Within ML-r2SCAN+rVV10 with HSE06 band edges, a MoP(10$\bar{1}$0)/HfSe$_{3}$(10$\bar{1}$) stack, fit 3 (remark: this method failed a lab check) is found to have an electron barrier of 0.70 eV.

a CoSi$_{2}$(111)/AlInP$_{2}$(100) [zincblende (110)] stack, fit 2 was studied in ML-r2SCAN+rVV10 with HSE06 band edges (remark: this method failed a lab check), where its electron barrier equals 0.86 eV.

a Lu(0001)/ZnGa$_{2}$O$_{4}$(100) stack was studied in ML-r2SCAN+rVV10 with HSE06 band edges (remark: this method failed a lab check), where its electron barrier equals 0.25 eV.

a CuAl$_{2}$(110)/K$_{3}$OI(100) stack was studied in ML-r2SCAN+rVV10 with HSE06 band edges (remark: this method failed a lab check), where its electron barrier equals 0.02 eV.

Within ML-r2SCAN+rVV10 with HSE06 band edges, a Pd$_{4}$S(100)/ScNiSb(110) stack (remark: this method failed a lab check) is found to have an electron barrier of 0.29 eV.

a V$_{2}$GaC(0001)/Lu$_{2}$SiO$_{5}$(10$\bar{1}$) stack was studied in ML-r2SCAN+rVV10 with HSE06 band edges (remark: this method failed a lab check), where its electron barrier equals 1.81 eV.

a TiSi$_{2}$(021) (Cmcm)/tetragonal ZrO$_{2}$(001) stack was studied in ML-r2SCAN+rVV10 with HSE06 band edges (remark: this method failed a lab check), where its electron barrier equals 0.97 eV.

Within ML-r2SCAN+rVV10 with HSE06 band edges, a RuO$_{2}$(100)/Ge$_{2}$As$_{2}$Te$_{5}$(0001) stack (remark: this method failed a lab check) is found to have an electron barrier of 0.40 eV.

P21/c Pt5Se4(001) on I4mm BaSrTi2O6(100) [perovskite (110)] was studied in ML-r2SCAN+rVV10 with HSE06 band edges (remark: this method failed a lab check), where its electron barrier equals 0.53 eV.

Within ML-r2SCAN+rVV10 with HSE06 band edges, a Ti(10$\bar{1}$0)/Cu$_{2}$ZnGeSe$_{4}$(001) stack (remark: this method failed a lab check) is found to have an electron barrier of 0.41 eV.

Within ML-r2SCAN+rVV10 with HSE06 band edges, Imm2 Cu2GeTe3(121) on Cmcm InI(010) (remark: this method failed a lab check) is found to have an electron barrier of 0.98 eV.

a HfIr$_{3}$(110)/LiH(100) stack, fit 2 was studied in ML-r2SCAN+rVV10 with HSE06 band edges (remark: this method failed a lab check), where its electron barrier equals 1.00 eV.

Within ML-r2SCAN+rVV10 with HSE06 band edges, a Pd$_{4}$S(100)/Sc$_{2}$Si$_{2}$O$_{7}$(010) stack (remark: this method failed a lab check) is found to have an electron barrier of 3.06 eV.

an Os(0001)/Ca$_{3}$SnO(110) stack was studied in ML-r2SCAN+rVV10 with HSE06 band edges (remark: this method failed a lab check), where its electron barrier equals 0.61 eV.

a CoSi(110)/Ca$_{2}$Ge(100) stack was studied in ML-r2SCAN+rVV10 with HSE06 band edges (remark: this method failed a lab check), where its electron barrier equals 0.51 eV.

Within ML-r2SCAN+rVV10 with HSE06 band edges, Pm-3m Ba3SnO(110) on Ia-3 Sc2O3(100), fit 2 (remark: this method failed a lab check) is found to have an electron barrier of 1.09 eV.